Please note that all values here are machine-learned estimates of the indicated method's results, not actual calculations or measurements. Some random noise has been added.

For substitutional Ga on the Si site placed at the LaGe (relaxed from COD 7222537)-on-SiGe (110) interface (remark: an idealized interface), we find the surrogate r2SCAN interface segregation energy (lowest-energy interface site minus semiconductor bulk site) to be -0.8 eV.
The entry for interstitial Mo where Er₅Si₃ (Mn5Si3 type) meets Si (001) (remark: an idealized interface) records the surrogate r2SCAN segregation energy (minimum dopant energy over interface sites minus its energy within the semiconductor) as about -2.5 eV.
With exchange and correlation described by surrogate r2SCAN, the segregation energy (energy change on moving the dopant from inside the semiconductor to its most stable interface site) for MoN on Si (110) with one S atom in an interstitial position at the interface (remark: an idealized interface) is -2.2 eV.
Q: What is the surrogate r2SCAN best-site segregation energy for GdSi on Si (110) with an interstitial Pd atom at the interface (remark: an idealized interface)? A: -1.9 eV.
For reference, the surrogate r2SCAN segregation energy (minimum dopant energy over interface sites minus its energy within the semiconductor) for interstitial B at an interface site in the Pt₂Si/Si (110) stack (remark: an idealized interface) is about -2.76 eV.
